Surrogate-model predictions

With ML-estimated r2SCAN+rVV10, we obtain for MoP(10-10)/Na2Se(110) (remark: this method failed a lab check: work of separation) a work of separation (WoS) of 0.74 J m-2.

Calculations on Bi2Se3(0001)/BaCu2Se2(101) with ML-estimated r2SCAN+rVV10 yield a work of separation (WoS) of 0.38 J m-2.

With ML-estimated r2SCAN+rVV10, we obtain for Fd-3m La2Zr2O7(110) on Pnma GdAlO3(100) a work of separation (WoS) of 1.23 J m-2.

With ML-estimated r2SCAN+rVV10, we obtain for Sr(111) on a V-terminated V2AlC(0001) substrate (remark: this method has passed no lab check, and failed one on pairs that react) an interfacial cleavage energy of 1.9 J m-2.

Calculations on NbAs2(001)/Mg2Sn(110) with ML-estimated r2SCAN+rVV10 (remark: this method failed a lab check: work of separation) yield a work of separation (WoS) of 1.76 J m-2.

Calculations on InSe(0001) [P6_3/mmc]/CuInSe2(110) with ML-estimated r2SCAN+rVV10 yield a work of separation (WoS) of 0.19 J m-2.

With ML-estimated r2SCAN+rVV10, we obtain for PtIn2(111)/LaGa2(10-11) a work of separation (WoS) of 1.9 J m-2.

With ML-estimated r2SCAN+rVV10, we obtain for tetragonal PbTiO3(100)/BiS2(10-1) a work of separation (WoS) of 0.86 J m-2.